ML estimates for real and hypothetical materials (not first-principles results).

Compound, Space group, Case, Method, Remark, Result
NaIn7Se9, P1, "N on Se's site, in the growth that favours it most", ML-r2SCAN with HSE06 band edges, further charges may be stable, formation energy with Fermi level at valence band top (charge +1) 2.72 eV
Mg₄AuGe, C2/c, -, ML-r2SCAN meta-GGA, -, interband ε2 (1.5 eV) 28.2
In₂SiO₆, P4₂/mnm, -, ML-r2SCAN shifted to the HSE06 gap, -, onset of direct absorption at 10 per μm 4.25 eV
MgZnSeO, P3m1, -, ML-r2SCAN + spin-orbit coupling, -, valence spin splitting 0.00 meV